Estimates, from a fitted model

Columns: ML-estimated lattice thermal conductivity [W/m·K]; ML-estimated mean atomic volume [Å³/atom]; ML-estimated melting point [K]; ML-estimated bulk modulus [GPa]
AuS: 3.28 21.0 860 35
NaGeBi3Te7: 0.457 31.8 830 33
H2Se: 2.75 17.22 300 7.9
SrPPd: 4.05 21.9 1500 80
NaLi2Sb: 2.34 20.7 1100 28
BaCuSb: 2.64 28.8 1300 49
CrSnTe3: 1.54 28.8 1000 33
Ca0.819Eu0.091Co4Sb11.97: 2.03 22.7 1200 90
AsHfOs: 6.5 16.24 2300 210
InTaAu2: 2.34 17.70 1400 160